## PrOBr in P4/nmm, Cl_O
ML-HSE06 hybrid DFT results
remark: further charges may be stable; 4f levels left out
transition level above valence band (+1/0): 5.26 eV

## junction between BaxSr1−xZrO3 (x = 0.5) and PbSnO3 on BaTiO3(001)
an ML model of a dielectric-dependent hybrid with spin–orbit coupling results
remark: this method failed a lab check
hole barrier from the first layer into the second: -0.89 eV

## MoRh3 on CdSe(0001)
ML-r2SCAN meta-GGA results
interface energy: 1.12 J/m²

## Sm-Pd-Ga compound Sm2PdGa12 in P4/nbm, (001) surface
ML-r2SCAN meta-GGA results
adsorption energy of N by r2SCAN: -0.21 eV

## junction between Al0.125Ga0.875As0.5625Sb0.4375 and Zn0.5Cd0.5S0.1875Se0.375Te0.4375 on GaSb(110)
ML-HSE06 with spin–orbit coupling results
remark: this method failed a lab check
hole barrier from the first layer into the second: 0.87 eV

## YVB4 (yttrium vanadium boride) in Pbam, Va_V⁰, μ_V at the V-rich limit
ML-r2SCAN meta-GGA results
defect formation energy: 4.32 eV

## C13H16N2O5 in P-1
ML-r2SCAN+rVV10 results
mean electron mass: 7.5 electron masses

## SrSO4 in I41/a
ML-r2SCAN meta-GGA results
hole mass: 6.5 m_e

## Hg2YBi3S8 in P-4
ML-HSE06 hybrid DFT results
electronic permittivity: 9.3

## Se45Al33Te16Sb6 glass
ML-r2SCAN meta-GGA results
remark: a learned potential made the glass
static dielectric constant: 12.5

## Ti(0001) on B-ended W2B(001) (CuAl2 structure)
ML-r2SCAN+rVV10 results
remark: this method failed a lab check
work of separation: 5.63 J/m²

## ScMgNi2Ge2 (scandium magnesium nickel germanide) in P-3m1
ML-r2SCAN meta-GGA results
plasma frequency: 5.00 eV

## WGe2 on GaSb(001)
ML-r2SCAN meta-GGA results
interface energy: 1.26 J/m²

## Ga5Si3Sn2Au12 in P312
ML-r2SCAN meta-GGA results
resistivity at 300 K: 30.6 μΩ cm

## Au-Ag compound Au25Ag9 in P-3
ML-r2SCAN meta-GGA results
remark: without LO-TO splitting
top optical phonon: 168 cm⁻¹

## Mg4Ga6Te13 (magnesium gallium telluride) in I-43m
ML-HSE06 hybrid DFT results
electronic permittivity: 7.27

## Cr-Co-Ga compound CrCo6Ga5 in R-3
ML-DFT (PBEsol) results
resistivity at 300 K: 37.7 μΩ cm

## amorphous Si12Sb14Se74
an ML model of a learned potential results
density: 4.19 g/cm³

## Fm-3m Cu(110) on Ima2 Ca2Al2O5(110)
ML-r2SCAN+rVV10 results
remark: this method failed a lab check
work of separation: 1.33 J/m²

## Sr2ZnMoO6 (strontium zinc molybdenum oxide) in P21/c, (010) surface
ML-r2SCAN+rVV10 results
surface energy: 1.15 J/m²

## CaSnO3/Ba0.5Sr0.5TiO3 on KNbO3(001)
an ML model of a dielectric-dependent hybrid with spin–orbit coupling results
remark: this method failed a lab check
hole barrier from the first layer into the second: -1.11 eV

## LaMg2SbN in Cmcm
ML-r2SCAN meta-GGA results
plasma frequency: 3.28 eV

## Na2BiPaO6 (sodium bismuth protactinium oxide) in R3, (01-12) surface, from the bulk band edges
ML-HSE06 hybrid DFT results
ionization potential: 6.83 eV

## CdCu2SiTe4 in I-42m, Hf_Cd
ML-HSE06 hybrid DFT results
remark: further charges may be stable
transition level above valence band (0/-1): 1.47 eV